Estimated by a model fitted to DFT

According to ML-predicted HSE06, a defect pair of Zr incorporated on the Ge sublattice and Li incorporated on the Ge sublattice in quartz-type GeO$_{2}$ (remark: shallow levels aren't counted) has a donor level (+/0) below E$_{c}$ of 4.1 eV.

At the ML-estimated HSE06 level, Cl on N's site next to P on Si's site in Si2N2O (Cmc21) (remark: shallow levels aren't counted) shows a transition level (+/-) above E$_{v}$ of 4.4 eV.

At the surrogate HSE06 level, a defect pair of Fe incorporated on the Mg sublattice and B incorporated on the Mg sublattice in cubic MgO (Fm$\bar{3}$m, No. 225) (remark: shallow levels aren't counted) shows a triple donor level (3+/2+) above E$_{v}$ of 0.48 eV.

At the ML-predicted HSE06 level, a defect pair of a Cu interstitial and C incorporated on the O sublattice in alpha-Al$_{2}$O$_{3}$ (R$\bar{3}$c, No. 167) shows a complex binding energy (isolated defects minus complex) for ($\mathrm{C_{O}}$–$\mathrm{Cu_{i}}$)$^{7+}$ formed from $\mathrm{C_{O}}^{4+}$ + $\mathrm{Cu_{i}}^{3+}$ of -2.71 eV.

At the surrogate HSE06 level, a defect pair of a substitutional In atom and a substitutional B atom in cubic diamond (C) shows a complex binding energy (isolated defects minus complex) for neutral pair from neutral constituents of 2.79 eV.

According to ML-HSE06, a defect pair of S incorporated on the N sublattice and Mn incorporated on the Ga sublattice in hexagonal GaN has a complex binding energy (isolated defects minus complex) for ($\mathrm{Mn_{Ga}}$–$\mathrm{S_{N}}$)$^{0}$ formed from $\mathrm{Mn_{Ga}}^{-}$ + $\mathrm{S_{N}}^{+}$ of 0.85 eV.

At the ML-estimated HSE06 level, diffusion of O-site C via O vacancies in zircon-type O$_{4}$SiZr (q=0) shows a migration barrier of 2.26 eV.

At the surrogate HSE06 level, a defect pair of Cu incorporated on the Hf sublattice and C incorporated on the Hf sublattice in orthorhombic HfO$_{2}$ (Pca2$_{1}$, No. 29) shows a complex binding energy (isolated defects minus complex) for ($\mathrm{C_{Hf}}$–$\mathrm{Cu_{Hf}}$)$^{8-}$ formed from $\mathrm{C_{Hf}}^{5-}$ + $\mathrm{Cu_{Hf}}^{3-}$ of -1.02 eV.

According to surrogate HSE06, a defect pair of a Cl interstitial and I incorporated on the O sublattice in zircon-type HfO$_{4}$Si has a complex binding energy (isolated defects minus complex) for Fermi level at the valence band maximum of -1.03 eV.

At the surrogate HSE06 level, La on Ti's site next to Si on Sr's site in tetragonal SrTiO3 (I4/mcm) shows a complex binding energy (isolated defects minus complex) for neutral pair from neutral constituents of 2.74 eV.

At the ML-HSE06 level, La on Ti's site next to interstitial Cr in rutile TiO2 (P42/mnm) shows a complex binding energy (isolated defects minus complex) for ($\mathrm{La_{Ti}}$–$\mathrm{Cr_{i}}$)$^{+}$ formed from $\mathrm{La_{Ti}}^{-}$ + $\mathrm{Cr_{i}}^{2+}$ of 0.26 eV.

At the surrogate HSE06 level, a defect pair of Zr incorporated on the Sc sublattice and Sn incorporated on the Sc sublattice in C-type O$_{3}$Sc$_{2}$ (remark: shallow levels aren't counted) shows a transition level (0/2-) above E$_{v}$ of 5.36 eV.

According to surrogate HSE06, diffusion of B-site Ca via B vacancies in zinc blende AsB (q=0) has a migration barrier of 3.8 eV.

At the estimated r2SCAN level, Ag hopping between interstitial positions in tetragonal O$_{2}$Zr (q=+1) shows a migration barrier of 1.63 eV.

According to ML-estimated HSE06, a defect pair of an O interstitial and Hf incorporated on the Ga sublattice in monoclinic GaInO$_{4}$Zn (P2/m, No. 10) (ordered arrangement of the alloy atoms) has a complex binding energy (isolated defects minus complex) for neutral pair from neutral constituents of 0.69 eV.

At the ML-HSE06 level, a defect pair of a Cr interstitial and Sr incorporated on the B sublattice in hexagonal BN shows a complex binding energy (isolated defects minus complex) for ($\mathrm{Sr_{B}}$–$\mathrm{Cr_{i}}$)$^{0}$ formed from $\mathrm{Sr_{B}}^{-}$ + $\mathrm{Cr_{i}}^{+}$ of 2.71 eV.